Estimated by a model fitted to DFT

{"compound": "AlInP₂(100) [zincblende (110)]/PbZrO₃(001) interface", "method": "estimated r2SCAN+rVV10", "work of separation (WoS) [J m⁻²]": 1.2}
{"compound": "MgAl₂Se₄(0001)/CdCl₂(0001) interface", "method": "estimated r2SCAN+rVV10", "work of separation (WoS) [J m⁻²]": 0.2}
{"compound": "Pm-3m PrB6(111) on Fm-3m Al(100)", "method": "estimated r2SCAN+rVV10", "work of separation (WoS) [J m⁻²]": 1.4}
{"compound": "ZrRu(100)/Ru(0001) interface", "method": "estimated r2SCAN+rVV10", "work of separation (WoS) [J m⁻²]": 4.7}
{"compound": "YAlO₃(100)/NaInSe₂(011̄2) interface", "method": "estimated r2SCAN+rVV10", "work of separation (WoS) [J m⁻²]": 0.7}
{"compound": "Ag(111) on top of C40-structured TaSi₂(101̄1)", "method": "estimated r2SCAN+rVV10", "remark": "this method has passed no lab check, and failed one on pairs that react", "interfacial cleavage energy [J m⁻²]": 2.3}
{"compound": "I4/mcm CuAl2(110) on P4/nmm ZrSiS(001)", "method": "estimated r2SCAN+rVV10", "work of separation (WoS) [J m⁻²]": 0.8}
{"compound": "V(110) on top of W5Si3-structured Mo₅Si₃(101)", "method": "estimated r2SCAN+rVV10", "remark": "this method has passed no lab check, and failed one on pairs that react", "interfacial cleavage energy [J m⁻²]": 5.2}
{"compound": "ScAl₃(110)/DyH₂(110) interface", "method": "estimated r2SCAN+rVV10", "work of separation (WoS) [J m⁻²]": 1.5}
{"compound": "RuAs₂(010)/cubic CdS(110) interface", "method": "estimated r2SCAN+rVV10", "work of separation (WoS) [J m⁻²]": 0.6}
{"compound": "ZrPtGe(100)/PdHg(101) interface", "method": "estimated r2SCAN+rVV10", "work of separation (WoS) [J m⁻²]": 3.1}
{"compound": "Ir₃Si₄(100)/VTc(100) interface", "method": "estimated r2SCAN+rVV10", "work of separation (WoS) [J m⁻²]": 5.5}
{"compound": "Nb₃Au(110)/GdAlO₃(100) interface", "method": "estimated r2SCAN+rVV10", "remark": "this method failed a lab check: work of separation", "work of separation (WoS) [J m⁻²]": 2.5}
{"compound": "ScS(100)/hexagonal BN(0001) interface", "method": "estimated r2SCAN+rVV10", "remark": "this method failed a lab check: work of separation", "work of separation (WoS) [J m⁻²]": 0.3}
{"compound": "Hf(0001)/NbAs(001) interface", "method": "estimated r2SCAN+rVV10", "work of separation (WoS) [J m⁻²]": 4.5}
{"compound": "NbIr(101)/LiPd(0001) interface", "method": "estimated r2SCAN+rVV10", "work of separation (WoS) [J m⁻²]": 3.8}
{"compound": "Cmcm YGe(111) on I4/mmm TiH2(112)", "method": "estimated r2SCAN+rVV10", "work of separation (WoS) [J m⁻²]": 1.7}
{"compound": "Na₂Te(110)/trigonal GeO₂(101̄1) interface", "method": "estimated r2SCAN+rVV10", "work of separation (WoS) [J m⁻²]": 1.3}
{"compound": "P6422 TaSi2(0001) on R-3m Sb2Te2Se(0001)", "method": "estimated r2SCAN+rVV10", "remark": "this method failed a lab check: work of separation", "work of separation (WoS) [J m⁻²]": 0.9}
{"compound": "Co₂AlSi₂(0001)/KNO₃(112̄0) interface", "method": "estimated r2SCAN+rVV10", "remark": "this method failed a lab check: work of separation", "work of separation (WoS) [J m⁻²]": 0.6}
{"compound": "C2/m NbSb2(20-1) on Pca21 HfO2(100)", "method": "estimated r2SCAN+rVV10", "remark": "this method failed a lab check: work of separation", "work of separation (WoS) [J m⁻²]": 0.8}
{"compound": "cubic C(111)/MgB₉N(0001) interface", "method": "estimated r2SCAN+rVV10", "work of separation (WoS) [J m⁻²]": 5}
{"compound": "ZrTe₂(0001)/Nb₄O₅(201) interface", "method": "estimated r2SCAN+rVV10", "work of separation (WoS) [J m⁻²]": 0.8}
{"compound": "PtCoO₂(0001)/AgCoO₂(0001) interface", "method": "estimated r2SCAN+rVV10", "remark": "this method failed a lab check: work of separation", "work of separation (WoS) [J m⁻²]": 3.1}